Predictions of a model fitted to DFT for materials that may not exist

[ML-r²SCAN] rhombohedral GdBrF2 in R-3m: shear modulus = 17.3 GPa
[ML-r²SCAN] Cs3NaZn2O8 in C2/c: shear modulus = 15.8 GPa
[ML-r²SCAN+D4] triclinic Ag8Mn7SrP8 in P1: shear modulus = 29.6 GPa
[ML-r²SCAN] Co2Pd9Pt in P4/mmm: shear modulus = 64 GPa
[ML-r²SCAN+U] trigonal BiCoO5Sb in P3: shear modulus = 36.1 GPa
[ML-r²SCAN] orthorhombic PtIr2Ga2Ca6 in Pnma: shear modulus = 21.1 GPa
[ML-r²SCAN+rVV10] monoclinic Cr2Ag13 in C2/m: shear modulus = 34.0 GPa
[ML-r²SCAN] monoclinic InSr2SiBO7 in P21: shear modulus = 52 GPa
[ML-r²SCAN] cubic WCrO4 in I-43m: shear modulus = 113 GPa
[ML-r²SCAN] tetragonal IrCoV2Y in I4/mmm: shear modulus = 60 GPa
[ML-r²SCAN] Sr2MoO5 in C2/c: shear modulus = 40.8 GPa
[ML-r²SCAN] trigonal GaMoGe in P3212: shear modulus = 118 GPa